Estimates, from a fitted model

Columns: ML-estimated formation enthalpy [eV/atom]; ML-estimated melting point [kelvins]; ML-estimated coefficient of thermal conductivity [W/(m K)]; ML-estimated shear modulus [GPa]
WLi$_{16}$Na$_3$Se$_2$N$_7$ is -0.75, 1162, 2.7, 37
Sn0.99In0.01Si is 0.04, 907, 22, 37
La1.95Pr0.05C2.946 is -0.34, 1930, 2.8, 43
K2H2SO5 is -1.77, 732, 1.1, 12
MgKAsO$_4$ is -2.26, 1344, 2.4, 27
NaTl2 is -0.13, 611, 23, 8
PbV$_4$ is 0.02, 1582, 6.2, 63
Ba6NdSn2ClO3 is -2.08, 1579, 0.67, 21
MgBa$_3$Ge$_3$Cl$_{20}$ is -1.82, 666, 0.8, 11
Bi$_2$Mg is -0.18, 606, 14, 13
BiAg$_3$Se$_3$ is -0.20, 825, 0.24, 9
YIS is -2.09, 1621, 2.3, 14
RbGe$_4$N$_3$ is -0.15, 1087, 5.7, 40
Ca$_2$H$_2$O$_3$ is -2.39, 1187, 9, 25
CdP is -0.17, 1019, 2.3, 30
K3MoCl7 is -1.74, 733, 1.0, 7.2
FeSb is -0.08, 1295, 5.6, 57
Co$_3$MgB$_2$ is -0.31, 1688, 44, 120
LaNaRb$_2$Br$_6$ is -2.12, 924, 0.57, 7.4
WGd$_6$O$_{12}$ is -3.53, 2331, 2.0, 67
NdIO is -2.98, 1691, 2.9, 23
BaPd is -0.58, 1215, 1.4, 15
Cu$_4$Sr is -0.04, 1075, 63, 28
Nb$_3$C is -0.41, 2365, 22, 90